Estimates, from a fitted model

# ML-estimated average volume per atom [Å³]
Te14B: 33
TaAg4Se4: 25
FeRhS3: 16.3
Cs2GeI5Br: 42
Rb2ZnRu(ZrN)6: 15.9
Li6TeO2F4: 10.5
ZnCuSb: 18.3
Ru2Ba19O9F10: 24
Sm4Zn3Cr3O18: 13.2
Zn5NiC17O16: 14.4
YInSe3: 28
ZrTlAsO5: 15.8
Y2SrPdO5: 13.3
Na3CuGeTe4: 29
AlF6MgNa: 11.5
BaLi2Si2: 22